Estimates, from a fitted model

Columns: ML-estimated ionization energy [electron volts]; ML-estimated Debye temperature θ_D [kelvins]
GaSb0.6As0.4 (F-43m, cubic): 5.0, 294
CaBr (F-43m, cubic): 4.6, 212
CaErYO4: 6.2, 448
TbCuRh5O10: 5.1, 378
GeTe0.96S0.04: 4.9, 213
K2PtC4I2Co4: 4.4, 226
CaSeO3 (calcium selenite) (Pnma, orthorhombic): 7.0, 394
Ti0.2Pt0.8Se2: 5.6, 214
CdSn2Br6: 6.6, 134
Ca3Mn6InSb7: 4.6, 227
PbMnTeF: 5.1, 156
KC8I3N6: 7.4, 154
Ce5O7: 3.0, 354
Na6SrAg4As4: 3.3, 239
SeAsOs: 5.3, 392
HfSSe: 6.5, 209
CH6NSnF3: 7.4, 251
O2Se3: 6.9, 175
AlCoS3 (Pnma, orthorhombic): 6.1, 400
Sc6SnS10: 6.0, 370
Cs10Zn4Ge4S17: 5.1, 170
LiHgP: 4.9, 244